At the ML-DFT-HSE06 level, H₂O₃PSeTl (space group Cm) (remark: without LO-TO splitting) shows a highest zone-center phonon of 3023 cm⁻¹.
According to ML-DFT-HSE06, O₆WZn₃ (space group R3̄) (remark: without LO-TO splitting) has a highest zone-center phonon of 855 cm⁻¹.
According to ML-DFT-r2SCAN, Hf3MnAl3Cu7Si2S19 (space group P21/c) (remark: without LO-TO splitting) has a highest zone-center phonon of 537 cm⁻¹.
According to ML-r²SCAN+rVV10, Mg₄MnSeSn₂Te₆ (space group Cc) (remark: without LO-TO splitting) has a highest zone-center phonon of 271 cm⁻¹.